Machine-learning estimates (not simulated directly).

Calculations on amorphous Ge₁₉Se₇₄Si₇ with ML-r2SCAN+D3 (remark: a learned potential made the glass) yield an estimated band gap Eg excluding band-tail states of 1.82 eV.
Calculations on amorphous Si₀.₇₄Sc₀.₂₆OxNy (N/(N+O) = 0.4) with ML-r2SCAN (remark: a learned potential made the glass) yield an estimated band gap including tail states of 3.09 eV.